Formula	Symmetry	Method	Interband imaginary permittivity ε″ at 1.25 eV
Mg5IrPt6	Immm	ML-r2SCAN	39.7
Pd$_4$O$_4$Ga	I4/mmm, #139	ML-r2SCAN	6.4
Ti2Ga3Cu4Ni3	P4mm	ML-r2SCAN	25.2
Tm$_{15}$NbB$_3$Ir$_6$Se	I4mm, #107	ML-r2SCAN	27.5
Cu$_2$HfCa	P4/mmm, #123	ML-r2SCAN	16.4
Rh$_5$Ag$_5$Al$_6$Ba$_9$	Fmmm, #69	ML-r2SCAN	22.6
AlMg$_3$Sc$_2$	P6$_3$/mmc, #194	ML-r2SCAN	24.9
Sc3Al2Zr	P21/m	ML-r2SCAN	28.6